Machine-learning estimates for materials that may not exist

hexagonal WGe2 (space group P6222), germanium diffusion via vacancies, path: the easiest by ML-HSE06 on a learned potential's paths => activation energy for migration 0.51 eV
Ta(110) on SrO(001) (rock salt structure) by ML-r2SCAN+rVV10 with HSE06 band edges => n-type barrier height 0.60 eV
monoclinic LiLa4Ag3Te8 (space group P2/m) by ML-r2SCAN+rVV10 => bulk modulus 40.4 GPa
orthorhombic TiMg2ReN4 (space group Pmn21) by ML-DFT (r2SCAN) => hole eff. mass 2.07 m₀